This document contains no calculations or measurements, only machine-learned estimates of what each named method would give. Some random noise has been added.

Density functional theory with ML-predicted r2SCAN puts the segregation energy (final minus initial energy as the dopant leaves the semiconductor interior for the best interface site) for the Mo interstitial placed at the amorphous ZrO1.71N0.19-on-SiGe3(001) interface (remark: an idealized interface; a learned potential made the glass) at -1.26 eV.
Within the ML-predicted r2SCAN approximation, the bulk-to-interface transfer energy (dopant energy at the best interface site minus that in the semiconductor) for the W (bcc)/Si(111) interface with H at an interstitial site (remark: an idealized interface) takes the value -1.34 eV.
Based on ML-predicted r2SCAN, the segregation energy (dopant energy at the best interface site minus that inside the semiconductor) for the Ti interstitial in the interfacial region of TaNi2/SiGe(001) (remark: an idealized interface) is estimated at -2.29 eV.
The ML-predicted r2SCAN interfacial segregation energy for one Na atom in an interstitial position located at the Si(111)/W boundary (remark: an idealized interface) is -0.58 eV.
Note on interstitial Pt at the plane of contact between Ni3Sb (relaxed from COD 1537947) and Si(001) (remark: an idealized interface): segregation energy (energy change on moving the dopant from inside the semiconductor to its most stable interface site) with ML-predicted r2SCAN is about -2.2 eV.
